Surrogate-model predictions

- wurtzite GaN (P63mc), complex of C in place of one N atom and a Mn atom at an interstitial site: ML-estimated HSE06 binding energy associated with C_N(0) + Mn_i(+2) → C_N–Mn_i(+2) 2.24 eV
- Ge (Fd-3m), +1 state of interstitial Sb, diamond-cubic: ML-estimated r2SCAN activation energy for migration 0.91 eV